Estimates, from a fitted model

ML-estimated Young's modulus [GPa]:
Ta0.33Fe0.176Ga0.044Al0.45 254
Cd2SnGeSb4 53
zirconium monogermanide (ZrGe) 192
NiSi2O5 183
Na2Ga 21.6
Si2Sb2N 61
Sm4.4Co0.93Mg0.6 50.1
Mg3Ge1.5Tl0.245Na0.245Te0.01 80
ScO2 235
Hf0.2Zr0.8C0.967 406
LaAl0.32Ni4.68 159
cubic Sm3TaO7 (space group Fm-3m, No. 225) 198
Ta0.16V0.84C 471
hexagonal ordered HfSn0.5Si0.5 (space group P63/mmc, No. 194) 170
Ni4Ga5Pt 135
Ti0.432Ag0.108Ta0.38V0.08C 401